Estimated by a model fitted to DFT

compound, symmetry, system, functional, remark, result
α-calcium fluoride, -, Ca–Ti complex (Ca_F–Ti_Ca), ML-HSE06, shallow levels aren't counted, transition level ε(+/0) measured from the VBM 6.04 eV
HfZrO4, Pc, "Zn on Zr's site next to interstitial Co, an ordered alloy", estimated HSE06, shallow levels aren't counted, transition level ε(3-/4-) measured from the VBM 5.53 eV